Surrogate-model predictions

Task: estimate the estimated r2SCAN+rVV10 result for tetragonal iron platinum (101)/orthorhombic AuSn$_4$ (010).
Answer: work of separation 2.44 J/m²

Q: What does estimated r2SCAN+rVV10 give for orthorhombic nickel germanide (101)/cubic hafnium oxide (110) (remark: this method failed a lab check: work of separation)?
A: The work of separation is 1.32 J/m².

Task: estimate the estimated r2SCAN+rVV10 result for hexagonal Zr$_2$InN (0001)/cubic ScRh$_3$ (111).
Answer: work of separation 4.83 J/m²

Task: estimate the estimated r2SCAN+rVV10 result for the interface between calcium (001) and litharge-structured lead(II) oxide (001) (remark: this method failed a lab check: a work of adhesion's change between two substrates).
Answer: work of separation 0.46 J/m²

Task: estimate the estimated r2SCAN+rVV10 result for P4/mmm K2PtCl4(111) on P4/mmm K2PdCl4(111).
Answer: work of separation 0.5 J/m²

Q: What does estimated r2SCAN+rVV10 give for cubic PdGa (100)/tetragonal Zr$_3$Si (100)?
A: The work of separation is 3.1 J/m².

Task: estimate the estimated r2SCAN+rVV10 result for hexagonal yttrium disilicide (10$\bar{1}$0)/tetragonal zirconium trialuminide (101).
Answer: work of separation 2.44 J/m²

Task: estimate the estimated r2SCAN+rVV10 result for the interface between sodium (110) and Ta-terminated tantalum nitride (0001) (tungsten carbide type) (remark: this method has passed no lab check, and failed one on pairs that react).
Answer: work of separation 1.84 J/m²

Q: What does estimated r2SCAN+rVV10 give for Fd-3m PrPt2(111) on Pm-3m TaIr3(111)?
A: The work of separation is 4.11 J/m².

Q: What does estimated r2SCAN+rVV10 give for R-3m NaInS2(10-14) on P-43m Cu3VSe4(100)?
A: The work of separation is 0.79 J/m².

Task: estimate the estimated r2SCAN+rVV10 result for orthorhombic AgCd$_2$GaS$_4$ (100)/orthorhombic barium chloride (100).
Answer: work of separation 0.65 J/m²

Q: What does estimated r2SCAN+rVV10 give for cubic molybdenum (110)/orthorhombic divanadium carbide (010)?
A: The work of separation is 5.04 J/m².